Estimated by a model fitted to DFT

With estimated r2SCAN, we obtain for the 0 state of vacancy-mediated C_O (V_O partner) in Sc2O3 [Ia-3] (bixbyite) a hopping barrier for long-range diffusion of 2.09 eV.
With ML-predicted r2SCAN, we obtain for interstitial Ta with charge +3 in Al2O3 [R-3c] (corundum) a migration barrier of 3.34 eV.
With ML-HSE06, we obtain for interstitial Mn atoms [+3] in YOF (rhombohedral) a hopping barrier for long-range diffusion of 1.98 eV.
Calculations on the 0 state of Co on interstitial sites in zinc-blende GaAs with ML-estimated r2SCAN yield a migration energy of 0.32 eV.
With surrogate r2SCAN, we obtain for the +2 state of Ti on interstitial sites in InGaZnO4 [P2/m] (ordered crystalline) a rate-limiting migration barrier of 1.08 eV.
Calculations on vacancy-mediated F diffusion in ZnS [F-43m] (zinc-blende, on S's site, paired with a vacancy of S, charge +3) with estimated HSE06 yield a long-range migration barrier of 1.59 eV.
Calculations on interstitial Cl in the -1 charge state in bulk 2H-MoS2 with ML-predicted HSE06 yield a diffusion barrier of 0.96 eV.
With estimated r2SCAN, we obtain for substitutional Ti on the Si sublattice diffusing with a Si vacancy with charge -2 in 4H-SiC an energy barrier for diffusion (excluding formation) of 3.82 eV.
Calculations on Cr_int with charge 0 in SiGe (ordered zinc-blende) with ML-estimated r2SCAN yield a migration barrier of 0.72 eV.
With surrogate r2SCAN, we obtain for interstitial N diffusion in InP [F-43m] (zinc-blende, charge -1) a rate-limiting migration barrier of 1.58 eV.
With surrogate r2SCAN, we obtain for P in interstitial configuration, q = -1 in tetragonal SrTiO3 a migration barrier of 1.23 eV.
With surrogate r2SCAN, we obtain for Si_Ga with a neighbouring V_Ga [0] in GaSb [F-43m] (zinc-blende) a rate-limiting migration barrier of 1.66 eV.
With ML-r2SCAN, we obtain for Ga in interstitial configuration [+1] in Cu2O [Pn-3m] (cuprite) a migration barrier of 0.55 eV.
Calculations on Nb(i) with charge +5 in SnO2 (rutile) with surrogate r2SCAN yield an energy barrier for diffusion (excluding formation) of 1.13 eV.
With ML-estimated r2SCAN, we obtain for Pd on interstitial sites in the +3 charge state in GaN [P63mc] (wurtzite) a migration enthalpy of 1.18 eV.
Calculations on Ga migration by the interstitial mechanism in ZnTe [F-43m] (zinc-blende, charge +3) with ML-r2SCAN yield a hopping barrier for long-range diffusion of 1.08 eV.
With estimated HSE06, we obtain for S migration by the vacancy mechanism in BeO [P63mc] (wurtzite, on O's site, paired with a vacancy of O, charge +2) a migration enthalpy of 2.57 eV.
Calculations on diffusing H interstitials in the +1 charge state in bixbyite In2O3 with ML-r2SCAN yield a migration barrier of 0.98 eV.
Calculations on palladium migration by the interstitial mechanism in Ga2O3 [C2/m] (β-phase, charge +2) with ML-r2SCAN yield a migration barrier of 0.84 eV.
With ML-estimated r2SCAN, we obtain for Fe interstitial with charge +3 in wurtzite AlN a hopping barrier for long-range diffusion of 2.09 eV.
With surrogate r2SCAN, we obtain for mobile interstitial Ti carrying total charge 0 in SnO (tetragonal) a migration energy of 1.06 eV.
With ML-estimated r2SCAN, we obtain for the -1 state of Sb atom at an interstitial site in bulk 2H-WSe2 a kinetic barrier to long-range diffusion of 1.22 eV.
Calculations on interstitial As, q = +1 in HfSiO4 [I41/amd] (zircon-type) with ML-estimated HSE06 yield an activation energy for migration of 0.66 eV.
Calculations on Co(i) [+3] in ZnO [P63mc] (wurtzite) with ML-estimated r2SCAN yield a diffusion barrier of 1.21 eV.